Compound, Method, Remark, Result
"SnO(001) [P4/nmm] on a FeAs(111)A [F-43m] substrate, lattice match 3", ML-r²SCAN+rVV10 with HSE06 band edges, -, Ev(SnO) - Ev(FeAs) 0.3 eV
PbTe(100) [Fm-3m] on a Ho2O2Se(0001) [P-3m1] substrate, ML-r²SCAN+rVV10 with HSE06 band edges, 4f levels left out, Ev(PbTe) - Ev(Ho2O2Se) 0.3 eV